A machine-learned model estimated all of the following values to approximate the stated functional; they are not calculations or measurements. Some random noise has been added.

The ML-predicted HSE06 result for the pairing energy (energy released on pairing) for neutral defects of the complex formed by a substitutional P impurity at the Si site and a substitutional As impurity at the C site in 3C-SiC (F4̄3m, cubic) is about 1.3 eV.
In this work, the binding energy (positive if they attract) (between neutral defects) for the strontium-cobalt pair (Sr_Si–Co_i) in Si-I at the ML-predicted HSE06 level is 2.3 eV.
Within the ML-predicted HSE06 approximation, the binding energy of the complex (neutral defects, positive means attraction) for titanium on the zinc site neighboring a zinc vacancy defect (Ti_Zn–Vac_Zn) in ZnSe (zinc selenide) takes the value about 2.9 eV.
According to ML-predicted HSE06, the binding energy (positive if they attract) (between neutral defects) for a Bi_P-Co_i pair in zincblende InP (No. 216) equals 0.54 eV.
Turning to a single Sb2PV defect in diamond-cubic germanium, the ML-predicted HSE06 cluster binding energy (isolated neutral vacancy and dopants minus the neutral cluster) amounts to 4.2 eV.
With exchange and correlation described by ML-predicted HSE06, the pair dissociation energy (energy needed to split the neutral pair into isolated neutral defects) for Br substituting for S and Bi occupying one S site side by side in WS2 monolayer is 1.26 eV.
Q: What is the ML-predicted HSE06 binding energy (positive if they attract) (between neutral defects) for the Hf_Ge–Se_Ge center in diamond-cubic Ge (Fd-3m, #227)? A: 1.17 eV.
For reference, the ML-predicted HSE06 binding energy of the added interstitial for Ge containing an interstitial Al atom attached to the vacancy-centred B4V cluster (remark: all defects neutral) is 5.19 eV.
Evaluating the relaxed separation work (lower of the values for leaving the impurity on the film or on the substrate) for the Sb(0001)/NiGe(011) stack with 3.5 F atoms per square nanometre between the layers (remark: not checked against measurements) with ML-predicted r2SCAN gives 0.42 J/m2.
The solute segregation energy (energy with the dopant at its preferred interface site less that with it in the semiconductor) that ML-predicted r2SCAN assigns to a single Sb atom replacing Si at an interface site in the TiN/Si(110) stack (remark: an idealized interface) is -1.6 eV.
The ML-predicted r2SCAN result for the segregation energy (negative when the best interface site is more stable than a site inside the semiconductor) of Ag at an interstitial site where Lu meets SiGe(110) (remark: an idealized interface) is about -2.4 eV.
The relaxed interfacial work of separation obtained with ML-predicted r²SCAN+rVV10 for the interface between RuAl(110) and Hf-terminated SrHfO3(101) containing a sheet density of 5.3e14 O atoms per cm² (remark: this method failed a lab check: a work of adhesion's change between two substrates) is 1.17 J/m2.
Within the ML-predicted r2SCAN approximation, the interface segregation energy (referenced to the dopant inside the semiconductor, negative if the best interface site attracts it) for the Cr interstitial placed at the Y3Au2 (relaxed from COD 2018283)-on-SiGe(001) interface (remark: an idealized interface) takes the value about -1.5 eV.
At the ML-predicted r2SCAN level, the segregation energy (best interface site versus semiconductor bulk, negative values favour pile-up) for a substitutional Bi atom at the buried interface of Sc3Si5-covered Si(001) (remark: an idealized interface) is -1.3 eV.
The ML-predicted HSE06 result for the pairing energy (neutral defects, energy released on pairing) of the Cl-Cr pair (Cl_As–Crᵢ) in B3 AlAs is 0.3 eV.
Entry for a film of Ta(110) on baddeleyite-structured HfO2(-111) with an amount of B equivalent to 0.91 ML at the interface (remark: this method failed a lab check: a work of adhesion's change between two substrates): ML-predicted r²SCAN+rVV10 relaxed work of adhesion = 0.68 J/m2.
